Output of a DFT surrogate for materials that may not exist:

ML-r²SCAN+rVV10 run on 1L BiOBr contacted by Ru(0001) finished: unrelaxed work of separation = 0.61 J/m²
ML-HSE06+SOC run on MgTe/InAsP (31.25% P) heterojunction, coherently strained to (001)-oriented Hg0.6875Zn0.3125Se (remark: this method failed a lab check) finished: hole barrier from the first layer into the second = -0.50 eV
ML-PBEsol+U run on K2 Sn1 Zn1 [Cmcm, No. 63] finished: static dielectric constant = 15.5
ML-r2SCAN run on Ca5 Mg4 Pt1(001) surface [P-4m2, No. 115] finished: work function = 2.92 eV
ML-r2SCAN run on B8 Ca1 Ta3 [P3m1, No. 156] finished: formation energy = -0.64 eV/atom
ML-r2SCAN run on pyrochlore Dy2Zr2O7 finished: shear modulus = 98 GPa
ML-r²SCAN+rVV10 run on Y2MoO6(100) [C2/c] on a NbAs(101) [I41md] substrate (remark: this method failed a lab check) finished: work of separation = 1.54 J/m²
ML-r²SCAN+rVV10 run on amorphous Si oxynitride with 7% N (remark: a learned potential made the glass) finished: Young's modulus = 81 GPa
ML-r2SCAN run on Ge2 Mg1 Ni7 [I4/mmm, No. 139] finished: shear modulus = 63 GPa
ML-r2SCAN run on Ir1 La2 Ni1 [P21/m, No. 11] finished: phonon-limited resistivity at 300 K = 32.6 μΩ cm
ML-r2SCAN run on La3PdCu3Al2 [P-62m] finished: bulk modulus = 72 GPa
ML-GW (G0W0 from r²SCAN) run on Ba1 La2 O11 Ti1 [R-3m, No. 166] finished: estimated band gap = 4.57 eV
ML-r2SCAN run on Ba2 Mg1 [Fddd, No. 70], Mg/Ba site exchange, charge: 0 finished: energy to exchange two nearby atoms = 0.78 eV
ML-r²SCAN+rVV10 run on Hf–Si–Zr–O glass (21.7 at.% Hf, 7.3 at.% Si, 4.3 at.% Zr and 66.7 at.% O) (remark: a learned potential made the glass) finished: density = 7.36 g/cm³
ML-r²SCAN+rVV10 run on Ag1 Bi2 Ni1 O12 P4(010) surface [P1, No. 1] finished: ionization energy = 5.53 eV
ML-r²SCAN+rVV10 run on Cs1 Rb1 Sb2 Si1 [Ibam, No. 72] finished: shear modulus = 6.8 GPa
ML-r²SCAN+rVV10 run on ZrH glass (atomic ratio Zr:H = 77:23, ρ = 2.288 g/cm³) (remark: a learned potential made the glass) finished: Young's modulus = 84 GPa
ML-r2SCAN run on Cu1 H1 Ir2 Y1 [P4/mmm, No. 123] finished: estimated band gap = 0.00 eV
ML-r²SCAN+D3 run on GaAlSeS glass (atomic ratio Ga:Al:Se:S = 13:13:19:55) (remark: a learned potential made the glass) finished: formation energy = -0.45 eV/atom
ML-r2SCAN run on SrPd3Sn2 [P6/mmm] finished: phonon-limited resistivity at 300 K = 23.6 μΩ cm
ML-r²SCAN with HSE06 band edges run on PbPd2S3 [P41212], N on S's site, in the growth that favours it most (remark: further charges may be stable) finished: formation energy with Fermi level in mid gap = 3.29 eV
ML-r²SCAN+rVV10 with HSE06 band edges run on W5Si3(110) [I4/mcm] on ScTaO4(11-1) [P2/c] (remark: this method failed a lab check) finished: electron barrier = 1.59 eV
ML-r²SCAN+rVV10 run on MnAl(101) [P4/mmm] on a Pb2ZrTiO6(110) [I4mm] [perovskite (100)] substrate (remark: this method failed a lab check) finished: work of separation = 1.47 J/m²
ML-r2SCAN run on Hf3TiC2N2 [R-3m], Ti and C on each other's sites, charge: 0 finished: energy to exchange two nearby atoms = 9.54 eV
ML-r2SCAN run on AlW [Cmmm], (131) surface finished: work function = 4.56 eV
ML-r2SCAN run on Sr2Ni3C2 [Cmce] finished: formation energy = -0.12 eV/atom
ML-r2SCAN run on Cd1 Cs3 Se5 V1 [Pna21, No. 33] finished: formation energy = -1.14 eV/atom
ML-r2SCAN run on Mg1 Si1 Zn2(110) surface [Fm-3m, No. 225] finished: work function = 3.99 eV
ML-HSE06 run on Sr2CaC6O6N6 [R-3], (3-1-24) surface, from the bulk band edges finished: ionization energy = 7.40 eV
ML-r²SCAN+rVV10 run on AsPTeS glass (atomic ratio As:P:Te:S = 37:10:42:11) (remark: a learned potential made the glass) finished: density = 4.84 g/cm³
ML-PBEsol run on Bi1 Li3 Zn5 [P-62m, No. 189] finished: estimated band gap = 0.00 eV
ML-r2SCAN run on Co1 O8 S2 Sr1(10-10) surface [R-3, No. 148], from the bulk band edges finished: ionization energy = 7.23 eV